Approximate values from a learned model

ML-r2SCAN+rVV10 predicts that Al–B–Si–O–N glass (23.4 at.% Al, 11.3 at.% B, 5.6 at.% Si, 52.5 at.% O and 7.2 at.% N) (remark: a learned potential made the glass) has a density (d) of 2.73 g/cm^3.
ML-r2SCAN+rVV10 predicts that AgGeSeS glass (atomic ratio Ag:Ge:Se:S = 15:17:39:29) (remark: a learned potential made the glass) has a density (d) of 4.50 g/cm^3.